Estimates, from a fitted model

ML-estimated T_m [K]
CeMo6Se8: 1549
Na2CsAs: 871
Cs2Na2S3SiTe: 969
CdH2 [No. 58]: 429
Cd3Cl3Sb: 815
Ag2FeGeSe4: 960
B2Br8Mg: 359
CoLuO2: 2155